{"compound": "a-Ge₀.₉Al₀.₁S₁.₄₂N₀.₃₅/4H-SiC interface", "method": "ML-r²SCAN with hybrid band edges", "remark": "a learned potential made the glass; this method failed a lab check", "conduction band discontinuity (Ge₀.₉Al₀.₁S₁.₄₂N₀.₃₅ relative to 4H-SiC) [eV]": 0.54}
{"compound": "Ni(100)/RuGe(100)", "method": "ML-r²SCAN+rVV10 with HSE06 band edges", "remark": "this method failed a lab check", "n-type SBH [eV]": 0.34}
{"compound": "a-P–In–Sr–O–N (21.5 at.% P, 8.8 at.% In, 2.3 at.% Sr, 63.3 at.% O and 4 at.% N)", "method": "ML-r²SCAN with HSE06's shift", "remark": "a learned potential made the glass; this method failed a lab check", "predicted Tauc optical gap [eV]": 5.11}
{"compound": "a-GaGeSe (atomic ratio Ga:Ge:Se = 35:4:61)", "method": "ML-r²SCAN+rVV10", "remark": "a learned potential made the glass", "Young's modulus (Y) [GPa]": 34.0}
{"compound": "a-GeTeSe (atomic ratio Ge:Te:Se = 13:7:80)", "method": "an ML model of a learned potential", "ρ [g cm⁻³]": 4.17}
{"compound": "(001)-oriented Pd₄Mn₃Si surface", "space_group": "I4/mmm, #139", "method": "ML-DFT (r2SCAN)", "surface energy [J m⁻²]": 1.57}
{"compound": "Hf₃Zr₂Sn₂", "space_group": "C2/m, #12", "method": "ML-DFT (r2SCAN)", "incompressibility [GPa]": 110}
{"compound": "HfNiRh", "space_group": "Cmmm", "method": "ML-DFT (r2SCAN)", "intraband plasma frequency [eV]": 4.10}
{"compound": "ReBWN", "space_group": "C2", "method": "ML-r²SCAN, from the Fermi surface", "average plasma frequency ωp [eV]": 3.93}
{"compound": "CaNiAu", "space_group": "Imma", "method": "ML-DFT (r2SCAN)", "modulus of rigidity (G) [GPa]": 41.6}
{"compound": "FeC₆₄", "space_group": "P4̄3m, #215", "method": "ML-DFT (r2SCAN)", "electron effective mass [m_e]": 1.06}
{"compound": "amorphous As20Ga10Se70", "method": "ML-r²SCAN+D3", "remark": "a learned potential made the glass", "formation energy [eV per atom]": -0.12}
{"compound": "Ta₅Si₃/CdSe(0001)", "method": "ML-r²SCAN with HSE06 band edges", "remark": "this method failed a lab check", "n-type SBH [eV]": -0.44}
{"compound": "Sc3VGe2Rh3", "space_group": "R3", "system": "(02-21) surface", "method": "ML-DFT (r2SCAN)", "surface energy [J m⁻²]": 1.77}
{"compound": "two-layer Bi₄Te₃Se₃ slab", "method": "ML-r²SCAN+rVV10", "remark": "this method failed a lab check", "work of adhesion (Wad) [J m⁻²]": 0.292}
{"compound": "Lu₂O₂(CN₂)", "space_group": "P3̄m1, #164", "method": "ML-r²SCAN+rVV10", "ΔEf [eV per atom]": -2.45}
{"compound": "Sr₂GaSbN₄", "space_group": "Pmn2₁, #31", "system": "vacancy on the N sublattice", "method": "ML-DD-RSH-CAM", "remark": "further charges may be stable", "E(0/+) - E_VBM [eV]": 2.11}
{"compound": "La₂ScVS₆", "space_group": "P2₁/c, #14", "method": "ML-DFT (r2SCAN)", "hole effective mass mp* [m_e]": 4.4}
{"compound": "(112̄)-oriented PbPt₂O₂ surface", "space_group": "C2/c, #15", "method": "ML-r²SCAN+U", "ionization energy [eV]": 4.84}
{"compound": "a-InTeS (atomic ratio In:Te:S = 22:53:25)", "method": "ML-r²SCAN+rVV10", "remark": "a learned potential made the glass", "ρ [g cm⁻³]": 5.29}
{"compound": "hexagonal YSi₂(101̄1)/Cu₂ZnGeSe₄(101)", "method": "ML-r²SCAN+rVV10 with HSE06 band edges", "remark": "this method failed a lab check", "n-type SBH [eV]": 0.15}
{"compound": "a-SrNH (atomic ratio Sr:N:H = 30:18:52, ρ = 2.160 g/cm³)", "method": "ML-r²SCAN+rVV10", "remark": "a learned potential made the glass", "formation energy [eV per atom]": -0.86}
{"compound": "Ag alloyed with Zn (T = 700 K)", "method": "ML-DFT (r2SCAN)", "grain-boundary segregation free energy ΔG_seg [eV]": -0.14}
{"compound": "V₂W₃Zn", "space_group": "P4/nmm, #129", "method": "ML-DFT (r2SCAN)", "ΔEf [eV per atom]": -0.03}
{"compound": "ZnTe", "space_group": "F4̄3m, #216", "system": "substitutional Sn on the Te site", "method": "ML-r²SCAN+rVV10 with HSE06 band edges", "remark": "further charges may be stable", "E(-/0) - E_VBM [eV]": 0.89}
{"compound": "CdGa2I6", "space_group": "R3", "system": "(10-14) surface, from the bulk band edges", "method": "ML-r²SCAN+rVV10", "ionization energy [eV]": 6.29}
{"compound": "a-HfCH (atomic ratio Hf:C:H = 49:22:29, ρ = 2.078 g/cm³)", "method": "ML-DFT (r2SCAN)", "remark": "a learned potential made the glass", "static dielectric constant": 16.0}
{"compound": "Cu₂As/Si(110)", "method": "ML-DFT (r2SCAN)", "specific interfacial energy [J m⁻²]": 0.47}
{"compound": "a-Si–Ta–O–N (17.1 at.% Si, 15.8 at.% Ta, 54.4 at.% O and 12.8 at.% N)", "method": "an ML model of a learned potential", "ρ [g cm⁻³]": 4.81}
{"compound": "SrLa2CoO6", "space_group": "C2/m", "system": "neutral O vacancy, O-rich", "method": "ML-r²SCAN+U", "defect formation energy [eV]": 2.12}
{"compound": "a-Ta–Si–Lu–O (18.2 at.% Ta, 7.2 at.% Si, 5.9 at.% Lu and 68.7 at.% O)", "method": "ML-r²SCAN+rVV10", "remark": "a learned potential made the glass", "formation energy [eV per atom]": -3.14}
{"compound": "rhombohedral BaTiO₃(112̄0) deposited on Ru(0001)", "method": "ML-r²SCAN+rVV10", "remark": "this method failed a lab check", "ideal work of separation (W_sep) [J m⁻²]": 1.67}